Q: What does ML-r2SCAN+rVV10 give for I41/a BaMoO4 (001) covered by P42/mnm TaO2 (100) (remark: this method failed a lab check)?
A: The work of separation W_sep is 1.11 J/m².

Task: estimate the ML-r2SCAN+rVV10 with HSE06 band edges result for P21/c NdPO4 (010) deposited on R3m BaTiO3 (11-20) (remark: 4f levels left out).
Answer: VBO (NdPO4 − BaTiO3) -0.67 eV

Task: estimate the ML-r2SCAN, quasi-harmonic to first order result for Si30B9N6Cl25 [P-42m].
Answer: average linear CTE at 300 K (r2SCAN) 11.7 10⁻⁶/K

Q: What does an ML model of the study of a defect (r2SCAN, against HSE06's band edges) give for interstitial Pd in CdSe [F-43m] (remark: further charges may be stable)?
A: The formation energy of the defect with the Fermi level at mid-gap, under growth conditions that favour it is 1.40 eV.

Q: What does ML-r2SCAN with HSE06 band edges give for Hf5Si3 on AlSb(001) (remark: this method failed a lab check)?
A: The n-type Schottky barrier height is 0.98 eV.

Q: What does ML-r2SCAN give for Ca2Ti3Al12In3 [P4mm]?
A: The free-carrier plasma frequency is 3.07 eV.

Task: estimate the ML-r2SCAN result for ZrMnSi3 [Cmmm].
Answer: α_V/3 at 300 K 9.1 10⁻⁶/K

Task: estimate the ML-HSE06 + spin-orbit coupling result for ZnSe0.875Te0.125/Hg0.1875Mg0.8125S, (110) orientation, at the in-plane lattice constant of Ge (remark: this method failed a lab check).
Answer: VBO (ZnSe0.875Te0.125 − Hg0.1875Mg0.8125S) 1.32 eV